compound & symmetry & system & functional & remark & formation energy with Fermi level at valence band top (charge 0) [eV] \\
\hline
HgIn$_4$As$_4$Se & #160 & substitutional P on the As site (PAs), under the most favorable growth conditions for the defect & ML-r²SCAN+rVV10 with HSE06 band edges & further charges may be stable & -0.07 \\